Task: estimate the ML-HSE06 + SOC result for the AlP0.5625Sb0.4375/GaAs0.875P0.125 heterojunction (substrate: Ge(110)) (remark: this method failed a lab check).
Answer: Ec(GaAs0.875P0.125) - Ec(AlP0.5625Sb0.4375) 0.24 eV

Q: What does ML-r2SCAN give for Co1 Ga1 V2 (I4/mmm)?
A: The G-modulus is 88 GPa.

Q: What does ML-HSE06 + SOC give for the In0.375Ga0.625As0.375Sb0.625/InP heterojunction (substrate: InAs(001)) (remark: this method failed a lab check)?
A: The Ec(InP) - Ec(In0.375Ga0.625As0.375Sb0.625) is 0.01 eV.

Task: estimate the ML-r2SCAN result for Bi1 In1 S5 Sr2 (Cmc2_1).
Answer: static k value 24.7